Estimates for ideal, clean interfaces

| formula | theory | remark | W_sep [J/m²] |
|---|---|---|---|
| PdTe (0001) [P6₃/mmc] on top of CaSO₄ (001) [Cmcm] | surrogate r2SCAN+rVV10 | this method failed a lab check: work of separation | 0.3 |
| Ce(111) on Ta2C(01−12) (anti-CdI2 structure) | surrogate r2SCAN+rVV10 | this method has passed no lab check, and failed one on pairs that react | 3.3 |
| Nb₃Si (110) [P4₂/n] on top of K₃As (0001) [P6₃/mmc] | surrogate r2SCAN+rVV10 | this method failed a lab check: work of separation | 1 |
| Ti₃AlN (110) [Pm3̄m] on top of CuCrO₂ (112̄0) [R3̄m] | surrogate r2SCAN+rVV10 | this method failed a lab check: work of separation | 3.4 |
| YbPd (110) [Pm3̄m] on top of Ru (101̄1) [P6₃/mmc] | surrogate r2SCAN+rVV10 | - | 3.4 |
| Ti₃O (0001) [P3̄1c] on top of Co₂Al₉ (001) [P2₁/c] | surrogate r2SCAN+rVV10 | - | 4.1 |
| SrGa₄ (103) [I4/mmm] on top of SrHBr (001) [P4/nmm] | surrogate r2SCAN+rVV10 | this method failed a lab check: work of separation | 0.3 |
| Li (110) [Im3̄m] on top of AlInN₂ (010) [Pmc2₁] [wurtzite (10-10)] | surrogate r2SCAN+rVV10 | this method failed a lab check: work of separation | 2.1 |
| NbAs (101) [I4₁md] on top of CuTe (001) [Pmmn] | surrogate r2SCAN+rVV10 | - | 1 |
| P-421c Pd4S(100) on P-3m1 NiTe2(0001) | surrogate r2SCAN+rVV10 | - | 2 |
| Sr₂In₂O₅ (100) [Ima2] on top of AgCoO₂ (101̄0) [P6₃/mmc] | surrogate r2SCAN+rVV10 | - | 1.3 |
| RbNdS₂ (101̄4) [R3̄m] on top of BaBiO₃ (111) [C2/m] | surrogate r2SCAN+rVV10 | - | 1.1 |
| SrBi₂Ta₂O₉ (100) [Cmc2₁] on top of AlAs (100) [F4̄3m] | surrogate r2SCAN+rVV10 | - | 2.9 |
| Ag (111) [Fm3̄m] on top of CaCrO₄ (110) [I4₁/amd] | surrogate r2SCAN+rVV10 | this method failed a lab check: work of separation | 0.6 |
| YPt₂ (110) [Fd3̄m] on top of SrAg₅ (112̄1) [P6/mmm] | surrogate r2SCAN+rVV10 | - | 2.4 |
| I41/amd Mo2N(001) on F-43m LuNiSb(110) | surrogate r2SCAN+rVV10 | this method failed a lab check: work of separation | 2.4 |